| crystal | method | shortest distance across the interface [Å] |
|---|---|---|
| Fm-3m BaS(100) on R-3m Sr3V2O8(0001) | ML-r²SCAN+rVV10 | 2.8 |
| Fm-3m CaF2(111) on Pm-3m YMg(100) | ML-r²SCAN+rVV10 | 2.2 |
| Fm-3m Pt(111) on Fm-3m HgF2(100) | ML-r²SCAN+rVV10 | 2.1 |
| P4/nmm SmSF(001) on Pnma CsPbBr3(010) | ML-r²SCAN+rVV10 | 2.8 |
| I4_1md TaAs(001) on I4/mmm ZrH2(101) | ML-r²SCAN+rVV10 | 2.0 |
| Pnnm CuSe2(010) on Fm-3m SnTe(100) | ML-r²SCAN+rVV10 | 2.9 |
| Pm-3m SrTiO3(100) on Fm-3m KF(100) | ML-r²SCAN+rVV10 | 2.0 |
| Fm-3m CdF2(110) on C2/m Al2O3(100) | ML-r²SCAN+rVV10 | 1.9 |